Estimated by a model fitted to DFT

Formula	Space group	System	Method	Result
gallium nitride	-	gallium-site cadmium paired with the oxygen interstitial	ML-predicted HSE06	binding energy E_b for n-type limit, E_F = E_c (isolated defects minus complex) -0.78 eV
bromellite (beryllium oxide)	-	beryllium-site magnesium paired with oxygen-site nitrogen	ML-HSE06	binding energy E_b for neutral defects (isolated defects minus complex) 0.21 eV
alpha-quartz germanium dioxide	-	germanium-site boron paired with germanium-site barium	ML-estimated HSE06	binding energy E_b for B_{Ge}⁰ + Ba_{Ge}²⁺ ⇌ (B_{Ge}–Ba_{Ge})²⁺ (isolated defects minus complex) 1.93 eV
silicon	-	chromium interstitial paired with the chromium interstitial	ML-predicted HSE06	binding energy E_b for Crᵢ⁰ + Crᵢ⁰ ⇌ (Crᵢ–Crᵢ)⁰ (isolated defects minus complex) 0.98 eV
sapphire (alumina)	-	aluminum-site barium paired with an aluminum vacancy	ML-HSE06	binding energy E_b for Ba_{Al}⁻ + V_{Al}²⁻ ⇌ (Ba_{Al}–V_{Al})³⁻ (isolated defects minus complex) 0.98 eV
anatase titanium dioxide	-	oxygen-site chlorine paired with titanium-site lanthanum	estimated HSE06	binding energy E_b for neutral defects (isolated defects minus complex) 2.79 eV
α-quartz SiO2	P3221	S on O's site next to Sb on Si's site	surrogate HSE06	binding energy E_b for S_{O}²⁺ + Sb_{Si}⁺ ⇌ (S_{O}–Sb_{Si})³⁺ (isolated defects minus complex) -0.49 eV
m-hafnium oxide	-	hafnium-site aluminum paired with hafnium-site strontium	surrogate HSE06	binding energy E_b for Al_{Hf}⁻ + Sr_{Hf}⁰ ⇌ (Al_{Hf}–Sr_{Hf})⁻ (isolated defects minus complex) 1.77 eV
cadmium telluride	-	cadmium-site arsenic paired with the cobalt interstitial	ML-predicted HSE06	binding energy E_b for As_{Cd}⁺ + Coᵢ⁺ ⇌ (As_{Cd}–Coᵢ)²⁺ (isolated defects minus complex) -0.05 eV
zircon-type hafnium silicate	-	hafnium-site arsenic paired with silicon-site yttrium	surrogate HSE06	binding energy E_b for As_{Hf}⁺ + Y_{Si}⁰ ⇌ (As_{Hf}–Y_{Si})⁺ (isolated defects minus complex) 1.09 eV
4H-silicon carbide	-	silicon vacancy paired with the iron interstitial	surrogate HSE06	binding energy E_b for E_F = E_v + E_g/2 (isolated defects minus complex) 3.58 eV
InGaZnO4	P2/m	Li on Zn's site next to interstitial Na, an ordered alloy	ML-estimated HSE06	binding energy E_b for Li_{Zn}⁰ + Naᵢ⁺ ⇌ (Li_{Zn}–Naᵢ)⁺ (isolated defects minus complex) 0.26 eV
magnesium oxide	-	oxygen-site carbon paired with oxygen-site nitrogen	ML-predicted HSE06	binding energy E_b for p-type limit, E_F = E_v (isolated defects minus complex) 0.28 eV
tungstenite (tungsten disulfide)	P6₃/mmc	tungsten-site titanium paired with the iron interstitial	ML-HSE06	binding energy E_b for Ti_{W}⁻ + Feᵢ²⁺ ⇌ (Ti_{W}–Feᵢ)⁺ (isolated defects minus complex) 1.51 eV
CuAu-I ordered InGaAs2	P-4m2	C on As's site next to interstitial Cr, an ordered alloy	ML-predicted HSE06	binding energy E_b for C_{As}⁻ + Crᵢ²⁺ ⇌ (C_{As}–Crᵢ)⁺ (isolated defects minus complex) 0.88 eV
indium phosphide	-	phosphorus-site carbon paired with indium-site iron	ML-predicted HSE06	binding energy E_b for neutral defects (isolated defects minus complex) 0.22 eV
monoclinic zirconia	-	zirconium-site calcium paired with zirconium-site magnesium	surrogate HSE06	binding energy E_b for n-type limit, E_F = E_c (isolated defects minus complex) -0.58 eV
aluminum nitride	-	aluminum-site cadmium paired with a nitrogen interstitial	ML-predicted HSE06	binding energy E_b for Cd_{Al}⁻ + Nᵢ³⁻ ⇌ (Cd_{Al}–Nᵢ)⁴⁻ (isolated defects minus complex) -1.16 eV
beta-Si3N4	P63/m	S on N's site next to interstitial Fe	ML-HSE06	binding energy E_b for S_{N}⁺ + Feᵢ⁰ ⇌ (S_{N}–Feᵢ)⁺ (isolated defects minus complex) 0.37 eV
zirconium silicate	I4₁/amd	silicon-site titanium paired with an oxygen vacancy	ML-estimated HSE06	binding energy E_b for Ti_{Si}⁻ + V_{O}⁰ ⇌ (Ti_{Si}–V_{O})⁻ (isolated defects minus complex) 0.89 eV
beta-gallium oxide	C2/m	gallium-site sodium paired with gallium-site tin	surrogate HSE06	binding energy E_b for neutral defects (isolated defects minus complex) 3.57 eV
cuprite cuprous oxide	-	copper-site carbon paired with an oxygen vacancy	ML-HSE06	binding energy E_b for neutral defects (isolated defects minus complex) 0.47 eV
zinc oxide	-	oxygen-site phosphorus paired with an oxygen vacancy	ML-HSE06	binding energy E_b for neutral defects (isolated defects minus complex) 0.71 eV
cassiterite (tin dioxide)	-	tin-site indium paired with tin-site magnesium	ML-predicted HSE06	binding energy E_b for In_{Sn}⁻ + Mg_{Sn}²⁻ ⇌ (In_{Sn}–Mg_{Sn})³⁻ (isolated defects minus complex) -0.79 eV